Surrogate-model predictions

ML-HSE06 gives Be substituting for Hf paired with Cd in place of one Hf atom in monoclinic HfO2 (P21/c) a binding energy for E_F pinned at mid-gap of -0.45 eV.

ML-predicted HSE06 predicts that the first-neighbour pair formed by the P-on-La substitution and the Sr_La substitutional defect in hexagonal La2O3 (remark: shallow levels aren't counted) has a transition level above valence band (-1/-3) of 4.44 eV.

estimated HSE06 gives Ga on Si's site next to interstitial N in 4H-SiC (remark: shallow levels aren't counted) a +1/0 transition level relative to the CBM (downward) of 2.61 eV.

surrogate HSE06 gives an extra Li atom between lattice sites immediately neighbouring a single C interstitial in beta-Ga2O3 (C2/m) (remark: shallow levels aren't counted) a +3/+2 level below the conduction band minimum of 2.14 eV.

estimated HSE06 predicts that Ti substituting for Zr as a nearest neighbour of a single Sn atom replacing Zr in monoclinic ZrO2 has a fixed-charge binding energy for Sn_Zr(+1) + Ti_Zr(+1) → Sn_Zr–Ti_Zr(+2) of 0.03 eV.

ML-estimated HSE06 predicts that the first-neighbour pair formed by one Cu atom in an interstitial position and As substituting for N in wurtzite GaN (P63mc) has a stabilization energy of the pair in As_N(0) + Cu_i(+2) → As_N–Cu_i(+2) of 0.38 eV.

ML-estimated HSE06 gives Sn on Mo's site next to a vacancy of Mo in 2H-MoS2 a binding energy (positive if they attract) (Fermi level at the valence band's top) of 0.99 eV.

ML-HSE06 gives Zr atom at an interstitial site carrying total charge +1 in diamond a rate-limiting migration barrier of 2.53 eV.

surrogate HSE06 gives the Li-on-Zn substitution in the first coordination shell of a single Hf atom replacing Zn in zinc-blende ZnS (F-43m) (remark: shallow levels aren't counted) a thermodynamic +1/0 level above the valence band of 2.89 eV.

estimated HSE06 predicts that a vacancy left by a missing Hf atom with substitutional Y on the Zr site as its nearest neighbour in HfZrO4 (Pc) (an ordered alloy) (remark: shallow levels aren't counted) has a 0/-1 ionization level above the VBM of 1.05 eV.

ML-HSE06 gives Cu on Si's site next to interstitial Na in alpha-quartz SiO2 (P3221) a fixed-charge binding energy (q = 0) of 1.86 eV.

ML-estimated HSE06 predicts that a vacancy of N next to interstitial Na in cubic BN has a binding energy for v_N(-1) + Na_i(0) → v_N–Na_i(-1) of 3.77 eV.

surrogate HSE06 gives the nearest-neighbour pair of P on the O sublattice and a single Al atom replacing Zn in wurtzite ZnO an energy released by the reaction Al_Zn(+1) + P_O(-1) → Al_Zn–P_O(0) of 0.59 eV.

ML-HSE06 gives a W_Sc substitution beside F on the O site in bixbyite Sc2O3 a binding energy evaluated at the conduction band's bottom of 1.02 eV.

ML-HSE06 predicts that Sc in place of one Al atom paired with Si in place of one Al atom in α-Al2O3 (R-3c) (remark: shallow levels aren't counted) has a location of ε(-1/-3) above the valence band edge of 7.75 eV.

ML-predicted r2SCAN gives substitutional Y on the Zn sublattice diffusing with a Zn vacancy carrying total charge -1 in ZnSe (zinc-blende) a kinetic barrier to long-range diffusion of 1.61 eV.